formula	symmetry	case	functional	remark	acceptor ionization energy (0/−1) [eV]
Hf2SiN4	P-3m1	interstitial N	ML-HSE06	further charges may be stable	1.06
Hf2(CN2)N2	P-3m1	Al-on-Hf substitution	ML-HSE06	further charges may be stable	0.29
Ca5GeP2	Pnma	C on P's site	ML-HSE06	further charges may be stable	0.47
WOBr4	I4	Se-on-Br substitution	ML-r²SCAN+rVV10 with HSE06 band edges	further charges may be stable	1.24
RhAs2	P21/c	S-on-As substitution	ML-DD-RSH-CAM	further charges may be stable	0.57
Dy2ZnS4	Pnma	Hf-on-Dy substitution	ML-HSE06	further charges may be stable; 4f levels left out	3.30
Ti2Pt2SnSi	Pm	Al-on-Si substitution	ML-HSE06	further charges may be stable	0.02
Ag2CdGeSe4	I-4	Se-site vacancy	ML-HSE06	further charges may be stable	1.13
SnF4	I4/mmm	Sb on Sn's site	ML-r²SCAN+rVV10 with HSE06 band edges	further charges may be stable	4.87
Be2C	Fm-3m	Al on C's site	ML-r²SCAN with HSE06 band edges	further charges may be stable	1.38
Mg3WN4	Pmn21	N-on-Mg antisite defect	ML-HSE06	further charges may be stable	2.28
YI3	P-1	native I interstitial	ML-HSE06	further charges may be stable	1.53
Cu2CdGeTe3Se	Cm	Cd-site vacancy	ML-HSE06	further charges may be stable	0.05
AlNbO4	C2/m	Mg-on-Al substitution	ML-r²SCAN with HSE06 band edges	further charges may be stable	1.10
BeO	P63mc	Li on Be's site	ML-HSE06	further charges may be stable	0.90
InP	F-43m	Tl-on-P substitution	ML-r²SCAN+rVV10 with HSE06 band edges	further charges may be stable	0.90